Machine-learning estimates

[an ML model of the study of adsorption in HSE06 (starting from r2SCAN+rVV10's structures)] ordered ZnTe₀.₅Se₀.₅ in #8, (010) face: HSE06 adsorption energy of S = 0.78 eV
[ML-BEEF-vdW, on RPBE's structures] Be₂Mn₂Ta in #127, (111) face: energy of adsorption Ead of hydrogen at the BEEF-vdW level = -0.79 eV
[ML-RPBE] Sn₅Pt₆ in #15, (111̄) face: hydrogen adsorption energy calculated with the RPBE functional = -0.15 eV
[ML-RPBE] BaB₁₀Np₂₆O₅ in #139, (001) face: hydrogen adsorption energy calculated with the RPBE functional = -0.44 eV
[an ML model of the study of adsorption in HSE06 (starting from r2SCAN+rVV10's structures)] AgRu₂La₆ in #12, (201) face: HSE06 adsorption energy of O = -2.76 eV
[ML-BEEF-vdW, on RPBE's structures] WSn₇N₈ in #225, (100) face: energy of adsorption Ead of nitrogen at the BEEF-vdW level = 0.97 eV
[ML-DFT (r2SCAN)] La₆Sb₅S in #12, (100) face: adsorption energy E_ads of S at the r2SCAN level = -1.55 eV
[ML-DFT (r2SCAN)] CuNb₂V in #65, (061) face: ΔE_ads(OH) at the r²SCAN level = -2.06 eV
[ML-RPBE] BaSm2PdO5 in P4/mbm, (100) surface: ΔE_ads(CO) at the RPBE level = -0.93 eV
[an ML model of the study of adsorption in HSE06 (starting from r2SCAN's structures)] NiSrN in #131, (001) face: energy of adsorption of CO from the Heyd–Scuseria–Ernzerhof (HSE06) functional = -1.27 eV
[ML-DFT (r2SCAN)] ordered Ba₀.₈Ca₀.₂O in #12, (312̄) face: adsorption energy E_ads of O at the r2SCAN level = 1.74 eV
[ML-RPBE] YPd5In2 in I4/mmm, (110) surface: nitrogen adsorption energy calculated with the RPBE functional = 0.86 eV